Machine-learning estimates, not calculations

I4/mcm Ni2B(110) on Fm-3m AgBr(111) by estimated r2SCAN+rVV10 (remark: this method failed a lab check: work of separation) -> ideal work of separation 1.74 J m⁻²
P63/mmc AlTi4N3(0001) on R32 Ni3S2(01-12) by estimated r2SCAN+rVV10 -> ideal work of separation 4.09 J m⁻²
LaCuO<sub>3</sub>(01-12)/HfSe<sub>3</sub>(001) by estimated r2SCAN+rVV10 (remark: this method failed a lab check: work of separation) -> ideal work of separation 0.66 J m⁻²
C2/m As2Te3(201) on I-42d CuGaS2(101) by estimated r2SCAN+rVV10 -> ideal work of separation 0.31 J m⁻²
P63/mmc TiSe(10-10) on Fd-3m ZrMo2(100) by estimated r2SCAN+rVV10 -> ideal work of separation 2.64 J m⁻²
LaPt<sub>2</sub>(111)/hexagonal MoTe<sub>2</sub>(0001) by estimated r2SCAN+rVV10 (remark: this method failed a lab check: work of separation) -> ideal work of separation 1.27 J m⁻²
TiSi<sub>2</sub>(021) [Cmcm]/SrMg<sub>2</sub>As<sub>2</sub>(0001) by estimated r2SCAN+rVV10 (remark: this method failed a lab check: work of separation) -> ideal work of separation 1.08 J m⁻²
I4/mmm In(001) on I4/mcm Ta2Ni(110) by estimated r2SCAN+rVV10 -> ideal work of separation 3.07 J m⁻²
NbRu(101)/Zn<sub>2</sub>SnO<sub>4</sub>(001) [spinel (100)] by estimated r2SCAN+rVV10 (remark: this method failed a lab check: work of separation) -> ideal work of separation 3.01 J m⁻²
W<sub>5</sub>Si<sub>3</sub>(101)/Ti<sub>5</sub>Se<sub>4</sub>(100) by estimated r2SCAN+rVV10 -> ideal work of separation 1.63 J m⁻²
Ti<sub>2</sub>O(10-10)/Nb<sub>3</sub>B<sub>2</sub>(100) by estimated r2SCAN+rVV10 -> ideal work of separation 4.9 J m⁻²
I4/mmm SrGa4(101) on Fm-3m NaI(100) by estimated r2SCAN+rVV10 (remark: this method failed a lab check: work of separation) -> ideal work of separation 0.4 J m⁻²
Tm(0001)/TiTc(100) by estimated r2SCAN+rVV10 -> ideal work of separation 4.03 J m⁻²
WP<sub>2</sub>(010)/YCo<sub>5</sub>(10-10) by estimated r2SCAN+rVV10 -> ideal work of separation 3.56 J m⁻²
Rh<sub>2</sub>P(111)/InVO<sub>4</sub>(010) by estimated r2SCAN+rVV10 (remark: this method failed a lab check: work of separation) -> ideal work of separation 1.02 J m⁻²
TaSi<sub>2</sub>(0001)/ThN(111) by estimated r2SCAN+rVV10 -> ideal work of separation 3.4 J m⁻²